Estimated by a model fitted to DFT

ML-r²SCAN+rVV10 predicts that CoGa(110) on a Pt(111) substrate has a work of separation of 3.87 J/m².

ML-r²SCAN+rVV10 predicts that Fm-3m Co2FeAl(110) on I-4 ZnIn2Se4(100) (remark: this method failed a lab check: work of separation) has a work of separation of 1.48 J/m².

ML-r²SCAN+rVV10 gives Fe₃C(010) on a Rh(110) substrate a work of separation of 5.11 J/m².

ML-r²SCAN+rVV10 predicts that Mg(10-11) on a TaRu(111) substrate has a work of separation of 3.22 J/m².

ML-r²SCAN+rVV10 gives Ta₂GaC(0001) on a ZrTe₃(10-1) substrate a work of separation of 2.76 J/m².

ML-r²SCAN+rVV10 predicts that BaNb₄O₆(100) on a Mo₃Si(110) substrate has a work of separation of 3.48 J/m².

ML-r²SCAN+rVV10 predicts that Zr(0001) on an AgScO₂(0001) substrate (remark: this method failed a lab check: work of separation) has a work of separation of 3.34 J/m².

ML-r²SCAN+rVV10 gives FePt(100) on a Nb₃Au(100) substrate a work of separation of 4.63 J/m².

ML-r²SCAN+rVV10 gives Cu(111) on an In(001) substrate a work of separation of 2.02 J/m².

ML-r²SCAN+rVV10 gives Mo(110)/TiC(110) (rock salt structure) (remark: this method has passed no lab check, and failed one on pairs that react) a work of separation of 5.23 J/m².

ML-r²SCAN+rVV10 gives Au(001)/WB(110) (α-MoB structure) (remark: this method has passed no lab check, and failed one on pairs that react) a work of separation of 2.55 J/m².

ML-r²SCAN+rVV10 predicts that Fm-3m Co(111) on P63mc Ru7B3(0001) has a work of separation of 4.68 J/m².

ML-r²SCAN+rVV10 predicts that Co₂FeAl(100) on a PdTe(10-10) substrate has a work of separation of 2.37 J/m².

ML-r²SCAN+rVV10 gives Pmmn Cu3Al(001) on Im-3m Na(100) a work of separation of 1.33 J/m².

ML-r²SCAN+rVV10 predicts that TiC(100) on a Fe₃Al(100) substrate has a work of separation of 3.6 J/m².

ML-r²SCAN+rVV10 gives MoSe₂(0001) on a Ba₃MgNb₂O₉(0001) substrate a work of separation of 0.45 J/m².

ML-r²SCAN+rVV10 predicts that Ho(0001) on a Ti₈C₅(0001) substrate has a work of separation of 3.59 J/m².

ML-r²SCAN+rVV10 gives Pm-3m YPd3(100) on Fm-3m ScN(100) (remark: this method failed a lab check: work of separation) a work of separation of 1.96 J/m².

ML-r²SCAN+rVV10 predicts that Tl(0001)/SrF₂(110) (fluorite structure) (remark: this method failed a lab check: a work of adhesion's change between two substrates) has a work of separation of 0.34 J/m².

ML-r²SCAN+rVV10 predicts that TaSb₂(10-1) on a Rb₂Se(111) substrate (remark: this method failed a lab check: work of separation) has a work of separation of 0.39 J/m².

ML-r²SCAN+rVV10 predicts that InGaAs₂(112) [zincblende (110)] on a tetragonal PbTiO₃(100) substrate has a work of separation of 0.71 J/m².

ML-r²SCAN+rVV10 predicts that Zr₅Te₆(10-11) on a NiAl(110) substrate has a work of separation of 0.96 J/m².

ML-r²SCAN+rVV10 gives tetragonal ZrO₂(101) on a TbNiSb(110) substrate a work of separation of 1.41 J/m².

ML-r²SCAN+rVV10 gives TaB(001) on a BaHfN₂(001) substrate (remark: this method failed a lab check: work of separation) a work of separation of 2.01 J/m².

ML-r²SCAN+rVV10 gives tetragonal BaTiO₃(100) on a GaSb(100) substrate a work of separation of 0.86 J/m².

ML-r²SCAN+rVV10 gives Fm-3m TbAs(100) on I-4 Cu2ZnSnSe4(100) (remark: this method failed a lab check: work of separation) a work of separation of 0.77 J/m².

ML-r²SCAN+rVV10 gives P-6m2 WC(11-20) on Pmmn Ag3Sn(001) a work of separation of 2.45 J/m².

ML-r²SCAN+rVV10 predicts that P63/mmc CuS(0001) on P-3m1 MgAl2C2(0001) (remark: this method failed a lab check: work of separation) has a work of separation of 1.35 J/m².

ML-r²SCAN+rVV10 predicts that Ho(0001) on a Co₂AlSi₂(0001) substrate has a work of separation of 3.81 J/m².

ML-r²SCAN+rVV10 gives Ir₂P(111) on a MgO(100) substrate (remark: this method failed a lab check: work of separation) a work of separation of 0.77 J/m².

ML-r²SCAN+rVV10 gives LaOF(100) on a MoO₃(100) substrate a work of separation of 0.51 J/m².

ML-r²SCAN+rVV10 predicts that ZrSiS(001) on a CsH(110) substrate (remark: this method failed a lab check: work of separation) has a work of separation of 0.32 J/m².